RT ML-estimated volume per atom of BiH4C6N2O7: 11.4 Å^3
The ML-estimated Poisson's ratio of Ti0.28Nb0.9V0.8Cr4.02 is 0.36 at ambient temperature.
Using Ba0.98Sn0.02Nb2O6 [P2_1/c, No. 14]? Its ML-estimated energy gap is 3.6 eV.
Subject: LaK3I6 ML-estimated melting temperature
Hi, the value is 815 kelvin.
OK so Dy2BaS4 has an ML-estimated E_g of 3.6 eV.
ML-estimated band gap (LiLuH4): 2.93 eV
Hg(GaTe2)2 (I-4) is described by an ML-estimated band gap of 0.88 eV.
As a reference point, CaCo(SeO3)2 has an ML-estimated shear modulus of 29 gigapascals.
YPd is described by an ML-estimated volume per atom of 22 Å³.
Recall: the ML-estimated E_g of Tm1.1Nb0.9O3 is 1.4 eV.
Na9Bi13S24 features an ML-estimated fundamental band gap of 0.79 eV.
Table 1. Selected properties of Ba3IrNi4P6O24. ML-estimated refractive index: 1.76